Machine-learning estimates, not calculations

[ML-r2SCAN+rVV10] cerium(111)–MnP-structured nickel germanide (210) interface (remark: this method has passed no lab check, and failed one on pairs that react): work of separation (WoS) = 3.03 J/m^2
[ML-r2SCAN+rVV10] tetragonal yttrium disilicide (001) on rhodium(III) sulfide (100) (remark: this method failed a lab check: work of separation): work of interfacial separation = 1.82 J/m^2
[ML-r2SCAN+rVV10] BaAu2O4(100) on hexagonal molybdenum ditelluride (0001): work of interfacial separation = 0.62 J/m^2
[ML-r2SCAN+rVV10] scandium monosilicide (010) on Cu3Al(001): work of interfacial separation = 2.87 J/m^2
[ML-r2SCAN+rVV10] I4/mmm ZrAl3(001) on Fm-3m ZrC(100): work of interfacial separation = 2.12 J/m^2
[ML-r2SCAN+rVV10] P4/nmm HfSiS(001) on I-43d Sc4C3(100) (remark: this method failed a lab check: work of separation): work of interfacial separation = 1.43 J/m^2
[ML-r2SCAN+rVV10] Cu2SnTe3(101) on bcc tungsten(100): work of interfacial separation = 3.07 J/m^2
[ML-r2SCAN+rVV10] zirconium monotelluride (10-10) on titanium(III) oxide (11-20): work of interfacial separation = 0.42 J/m^2
[ML-r2SCAN+rVV10] Ir3Si(110) on NbRh3(100): work of interfacial separation = 7.06 J/m^2
[ML-r2SCAN+rVV10] Cmcm BaPd(010) on I4/mmm In(110): work of interfacial separation = 1.27 J/m^2
[ML-r2SCAN+rVV10] copper(001)–ζ-Fe2N-structured dimolybdenum carbide (110) interface (remark: this method has passed no lab check, and failed one on pairs that react): work of separation (WoS) = 3.4 J/m^2
[ML-r2SCAN+rVV10] scandium trialuminide (100) on PmPo(100): work of interfacial separation = 1.25 J/m^2
[ML-r2SCAN+rVV10] Fm-3m CoO(100) on Pbcn CaB2O4(001): work of interfacial separation = 0.67 J/m^2
[ML-r2SCAN+rVV10] niobium arsenide (103) on Ta2Ni(211): work of interfacial separation = 3.82 J/m^2
[ML-r2SCAN+rVV10] chromium tetraboride (101) on Ni3Ge(100): work of interfacial separation = 4.75 J/m^2
[ML-r2SCAN+rVV10] silver gallium selenide (101) on CdZnTe2(100) [zincblende (110)]: work of interfacial separation = 0.48 J/m^2